Rough figures, taken from calculations and perturbed at random.

[approximate r2SCAN+rVV10 with HSE06 band edges] The electron barrier from the lower sheet into the upper for MoSTe/MoxW1−xS2 (x = 0.75) bilayer is 0.96 eV.
The approximate HSE06 hybrid DFT prediction for the binding energy (positive if they attract) (between neutral defects) of F on O's site next to Si on Zn's site in wurtzite ZnO (P63mc) is -1.70 eV.
The value we adopt for the approximate r2SCAN+rVV10 with HSE06 band edges hole barrier from the lower sheet into the upper of WTe2/HfSe2 bilayer (remark: unreliable, as it has next to no gap; this method failed a lab check: barrier for holes) is about -0.8 eV.
The approximate r2SCAN+rVV10 with HSE06 band edges value of the hole barrier from the lower sheet into the upper for BiBrTe/In2Se3-tet bilayer (remark: this method failed a lab check: barrier for holes) is 0.39 eV.
Going by approximate PBE0, the transition level above valence band (+1/0) for the lutetium–silicon complex (LuHf–SiHf) in monoclinic hafnium oxide (remark: the host may rearrange around Lu_Hf–Si_Hf(+1)) should be about 0.4 eV.
For bismuth substituted for germanium or silicon at the interface of Ge grown on Si(001) (0.84·10¹⁴ at./cm²), we find the approximate r2SCAN meta-GGA segregation energy (from the interior of Si) to be 0.1 eV.
[approximate r2SCAN+rVV10 with HSE06 band edges] The valence offset (film less substrate) for the LaScO3(111)/RbHoSe2(10-14) heterojunction (remark: 4f levels left out) is about -2.20 eV.
For reference, the approximate HSE06 hybrid DFT segregation energy (from the interior of In0.25Ga0.75N) for In0.25Ga0.75N on GaN(0001) with Cl incorporated interstitially at the interface (2.85·10¹⁴ at./cm²) is -0.3 eV.
For the fluorine–fluorine complex (F(O)–F(i)) in monoclinic zirconia (remark: F_O–F_i can rearrange into a lower defect; F_i can rearrange into a lower defect), we find the approximate HSE06 hybrid DFT binding energy (positive if they attract) (F_O(+1) + F_i(-1) → F_O–F_i(0)) to be 0.44 eV.
